amorphous In60Sn20Fe20 oxide was studied in ML-r2SCAN+rVV10 (remark: a learned potential made the glass), where its formation energy E_f equals -1.83 eV/atom.

Within ML-r2SCAN+rVV10, amorphous silicon-carbon-oxygen-hydrogen (66 at.% Si, 9 at.% C, 6 at.% O and 19 at.% H, density 2.249 g/cm³) (remark: a learned potential made the glass) is found to have a formation energy E_f of -0.06 eV/atom.

Within ML-r2SCAN+rVV10, amorphous Si0.391B0.609:H (31 at.% H, density 2.081 g/cm³) (remark: a learned potential made the glass) is found to have a formation energy E_f of 0.15 eV/atom.

amorphous titanium-iron-nitrogen (56 at.% Ti, 14 at.% Fe and 30 at.% N, density 2.537 g/cm³) was studied in ML-r2SCAN+rVV10 (remark: a learned potential made the glass), where its formation energy E_f equals -0.93 eV/atom.